Machine-learning estimates, not calculations

## periclase (MgO), P dopant on an O site complexed with a Sc dopant on a Mg site
estimated HSE06 hybrid DFT results
binding energy (positive if they attract) (between neutral defects): 4.25 eV

## baddeleyite-type HfO₂, F interstitial complexed with the Ni interstitial
estimated HSE06 hybrid DFT results
binding energy (positive if they attract) (Fermi level at the conduction band's bottom): 0.11 eV

## β-Si₃N₄, Sn dopant on a Si site complexed with the H interstitial
estimated HSE06 hybrid DFT results
binding energy (positive if they attract) (Sn_Si(0) + H_i(-1) → Sn_Si–H_i(-1)): 1.01 eV

## alpha-Al₂O₃ [R3̄c], Si dopant on an Al site complexed with the Be interstitial
ML-HSE06 hybrid DFT results
binding energy (positive if they attract) (Si_Al(+1) + Be_i(+2) → Si_Al–Be_i(+3)): -0.74 eV